Estimated by a model fitted to DFT

crystal & theory & remark & work of separation W$_{sep}$ [J/m2] \\
\hline
P4/mmm MnPd(001) on Pa-3 ZnSe2(100) & ML-estimated r²SCAN+rVV10 & this method failed a lab check: work of separation & 2.4 \\
Cd(0001) in contact with LaScO$_{3}$(001) & ML-estimated r²SCAN+rVV10 & this method failed a lab check: a work of adhesion's change between two substrates & 0.6 \\
hexagonal SrAg$_{5}$(10$\bar{1}$0)/hexagonal C(0001) stack & ML-estimated r²SCAN+rVV10 & - & 0.6 \\
tetragonal MnPd(101)/face-centered cubic Ag(100) stack & ML-estimated r²SCAN+rVV10 & - & 2.4 \\
face-centered cubic Ag(110)/hexagonal Ru$_{7}$B$_{3}$(11$\bar{2}$0) stack & ML-estimated r²SCAN+rVV10 & - & 2.8 \\
α-Ta(111)/cubic AlAs(111)A stack & ML-estimated r²SCAN+rVV10 & this method failed a lab check: work of separation & 3.4 \\
Fd-3m YPt2(110) on Cmcm HfSi2(001) & ML-estimated r²SCAN+rVV10 & - & 3.2 \\
cubic Mg$_{2}$Sn(111)/trigonal La$_{2}$O$_{2}$Se(0001) stack & ML-estimated r²SCAN+rVV10 & - & 0.9 \\
Pnma Ir2Si(100) on Pmmn Cu3Ge(001) & ML-estimated r²SCAN+rVV10 & - & 3.4 \\
tetragonal CuAl$_{2}$(101)/chalcopyrite CaGeN$_{2}$(110) stack & ML-estimated r²SCAN+rVV10 & this method failed a lab check: work of separation & 1.6 \\
cubic LaRh$_{2}$(100)/orthorhombic TiSi(001) stack & ML-estimated r²SCAN+rVV10 & - & 3.4 \\
tetragonal MoO$_{2}$(100)/tetragonal Hf$_{2}$Si(101) stack & ML-estimated r²SCAN+rVV10 & - & 3.5 \\